BeMg2Se2Te (Cmc21, orthorhombic) / ML-DFT (r2SCAN) / G 22.9 GPa
Au3Hf2Rh (P4mm, tetragonal) / ML-DFT (r2SCAN) / G 60 GPa
Sc2Mg5Zr (I4/mmm) / ML-DFT (r2SCAN) / G 30.1 GPa
SiTa7 (I4/mmm, tetragonal) / ML-DFT (r2SCAN) / G 64 GPa
Ag2PbHgSeS3 (Cm) / ML-r²SCAN+rVV10 / G 10.9 GPa
AlCoNiTa (F-43m, cubic) / ML-DFT (r2SCAN) / G 91 GPa
C17In9Sc12Ta10Ti6 (Pca21, orthorhombic) / ML-DFT (r2SCAN) / G 92 GPa
Al2Hg3S6 (R3, rhombohedral) / ML-DFT (r2SCAN) / G 17.3 GPa
Br6CaPuRb (P-31c, trigonal) / ML-r²SCAN+U+rVV10 / G 6.5 GPa
Co3Cu4LiO8 (R-3m, rhombohedral) / ML-r²SCAN+U / G 67 GPa
Ca3Ga2Fe3P (P-3m1) / ML-DFT (r2SCAN) / G 34.7 GPa
Cu4Sn2Y3 (C2/m, monoclinic) / ML-DFT (r2SCAN) / G 43.1 GPa